Surrogate-model predictions

## AlF3(0001) on top of Ag2BaGeS4(110)
ML-predicted r2SCAN+rVV10 results
ideal work of separation (W_sep): 0.8 J m-2

## TaRu(110) on top of V2C(010)
ML-predicted r2SCAN+rVV10 results
ideal work of separation (W_sep): 5.1 J m-2

## P-3m1 BaMg2Sb2(0001) on C2/c Ta2O5(100)
ML-predicted r2SCAN+rVV10 results
ideal work of separation (W_sep): 0.8 J m-2

## TiSi2(021) (Cmcm) on top of MgBr2(0001)
ML-predicted r2SCAN+rVV10 results
remark: this method failed a lab check: work of separation
ideal work of separation (W_sep): 0.2 J m-2

## Im-3m Cs(100) on P63/mmc Zr2N2S(0001)
ML-predicted r2SCAN+rVV10 results
remark: this method failed a lab check: work of separation
ideal work of separation (W_sep): 0.7 J m-2

## TlCl(100) on top of LaFeO3(100)
ML-predicted r2SCAN+rVV10 results
ideal work of separation (W_sep): 0.3 J m-2

## Co2Al9(101) on top of PtCoO2(01-12)
ML-predicted r2SCAN+rVV10 results
ideal work of separation (W_sep): 2.9 J m-2

## TaIr3(111) on top of Ta2GaC(0001)
ML-predicted r2SCAN+rVV10 results
ideal work of separation (W_sep): 6 J m-2

## I4/mmm TaNi2(001) on I4/mcm RbN3(001)
ML-predicted r2SCAN+rVV10 results
remark: this method failed a lab check: work of separation
ideal work of separation (W_sep): 1.2 J m-2

## rock salt-type SrO(110) covered by Ce(001)
ML-predicted r2SCAN+rVV10 results
remark: this method failed a lab check: a work of adhesion's change between two substrates
separation work: 1.8 J m-2

## B-type pentoxide-type Nb2O5(110) covered by Al(001)
ML-predicted r2SCAN+rVV10 results
remark: this method failed a lab check: a work of adhesion's change between two substrates
separation work: 1.3 J m-2

## Pm-3m K3AuO(110) on F-43m InSb(110)
ML-predicted r2SCAN+rVV10 results
ideal work of separation (W_sep): 0.6 J m-2

## Na(110) on top of YB12(111)
ML-predicted r2SCAN+rVV10 results
ideal work of separation (W_sep): 1.8 J m-2

## HfO2(110) (polar orthorhombic hafnia type) covered by CuPd(110)
ML-predicted r2SCAN+rVV10 results
remark: this method failed a lab check: a work of adhesion's change between two substrates
separation work: 1.6 J m-2

## Rh(110) on top of PtCoO2(0001)
ML-predicted r2SCAN+rVV10 results
ideal work of separation (W_sep): 5.3 J m-2

## Fd-3m ScNi2(111) on P4/nmm LiOH(001)
ML-predicted r2SCAN+rVV10 results
remark: this method failed a lab check: work of separation
ideal work of separation (W_sep): 1.3 J m-2

## Cmcm ScGe(010) on Fm-3m LaMg3(110)
ML-predicted r2SCAN+rVV10 results
ideal work of separation (W_sep): 1.5 J m-2

## ZnV2O6(201) on top of Ba2TiO4(001)
ML-predicted r2SCAN+rVV10 results
ideal work of separation (W_sep): 0.8 J m-2

## ZrSiS(001) on top of LiRhO2(10-14)
ML-predicted r2SCAN+rVV10 results
remark: this method failed a lab check: work of separation
ideal work of separation (W_sep): 0.8 J m-2

## MoGe2(001) on top of NaYS2(0001)
ML-predicted r2SCAN+rVV10 results
remark: this method failed a lab check: work of separation
ideal work of separation (W_sep): 0.5 J m-2

## Au(111) on Li2O(111) (antifluorite structure)
ML-predicted r2SCAN+rVV10 results
remark: this method failed a lab check: a work of adhesion's change between two substrates
separation work: 0.6 J m-2

## Pa(110) on top of hexagonal Co(10-11)
ML-predicted r2SCAN+rVV10 results
ideal work of separation (W_sep): 5.1 J m-2

## TaB2(0001) on top of YAg(100)
ML-predicted r2SCAN+rVV10 results
ideal work of separation (W_sep): 4.3 J m-2

## YMg(100) on top of Nb5N6(0001)
ML-predicted r2SCAN+rVV10 results
ideal work of separation (W_sep): 2.8 J m-2